a-SiAlSrOxNy (Si:Al:Sr = 46:32:22, O:N = 68:32) | an ML model of a learned potential | mass density ρ_m 3.22 g/cm³
Gd4Y3Bi4As (space group Pnma) | ML-r2SCAN+rVV10 | B_0 65 GPa
cubic V-Zn-Ni-Mo compound VZn20Ni10Mo (space group F-43m) | ML-r2SCAN | predicted band gap E_g 0.00 eV
monoclinic Mg2CaWO6 (magnesium calcium tungsten oxide) (space group P21/c) | ML-r2SCAN (remark: without LO-TO splitting) | highest-frequency Γ mode without LO–TO splitting 841 cm^-1
TiRe(110) [Pm-3m] on top of LiAlGe(110) [F-43m] | ML-r2SCAN+rVV10 with HSE06 band edges (remark: this method failed a lab check) | Schottky barrier Φ_n 0.13 eV
monolayer MoSi2N4 on an Al(100) electrode | ML-r2SCAN+rVV10 | unrelaxed work of separation W_sep 0.30 J m-2
tetragonal ScAl5Zn2Te11 (scandium aluminum zinc telluride) (space group P-42m) | ML-r2SCAN (remark: without LO-TO splitting) | highest-frequency Γ mode without LO–TO splitting 353 cm^-1
orthorhombic As1 K1 Mo1 O6 (space group Pnma) | ML-HSE06 | predicted band gap E_g 4.24 eV
hexagonal Sc-Ir-Pd compound ScIr5Pd (space group P63/mmc), (10-12) facet | ML-r2SCAN | meta-GGA (r2SCAN) adsorption energy for *H -0.80 eV
Sb2AsS2(20-1) [C2/m]/WS2(0001) [P63/mmc] heterojunction | ML-r2SCAN+rVV10 with HSE06 band edges | VBO (Sb2AsS2 relative to WS2) 0.87 eV
tetragonal Cd2 P4 Si1 Sn1 (space group I-4), Bi at the Sn position (Bi_Sn) | ML-HSE06 (remark: further charges may be stable) | E(+/0) - E_VBM 1.09 eV
VIr3(110) [Pm-3m]/TiSi2(010) [Cmcm] interface | ML-r2SCAN+rVV10 (remark: this method failed a lab check) | work of separation 5.58 J m-2